Surrogate-model predictions

{"compound": "In(101) on PtSi(111) (MnP structure)", "method": "estimated r²SCAN+rVV10", "remark": "this method has passed no lab check, and failed one on pairs that react", "interfacial cleavage energy [J/m²]": 1.74}
{"compound": "monoclinic Te2O5(100) with a cubic InSb(111)A overlayer", "method": "estimated r²SCAN+rVV10", "work of separation (WoS) [J/m²]": 1.64}